Compound; Space group; Functional; Solar absorptance at zero transmittance [%]
tetragonal Sc2PSe; P4/mmm; ML-r²SCAN; 58.3
trigonal ZnNb6S8; P-3; ML-r²SCAN; 57.0
trigonal Co2AlGe2; P-3m1; ML-r²SCAN; 50.3
monoclinic Sc2O3Ge2; C2/m; ML-r²SCAN; 56.1
monoclinic CuBaTe2; P2/m; ML-r2SCAN+rVV10; 68.7
hexagonal Sc3GaTe2; P-6m2; ML-r²SCAN; 55.9
orthorhombic Li2Ni2H5; Fmmm; ML-r²SCAN; 51.0
CaIn3Ga; C2/m; ML-r²SCAN; 24.8
tetragonal Y2FeLi3Ga4; P-4m2; ML-r²SCAN; 39.9
hexagonal Mg5Ga3; P6_3/mcm; ML-r²SCAN; 22.6
orthorhombic La4Re3Si12Ru; Fmmm; ML-r²SCAN; 50.8
hexagonal YbPtAl; P-62m; ML-r²SCAN; 37.1